# Approximate values from a learned model for possibly hypothetical materials (not first-principles results)

[ML-r2SCAN] tetragonal Th2TiO6 (P4_2/mnm, no. 136): r2SCAN-BTE orientationally averaged lattice thermal conductivity at 300 K in the isotopically pure limit = 4 W/m·K
[ML-r²SCAN+rVV10] monoclinic K4MgP14 (P2/c, no. 13): r2SCAN-BTE orientationally averaged lattice thermal conductivity at 300 K in the isotopically pure limit = 0.4 W/m·K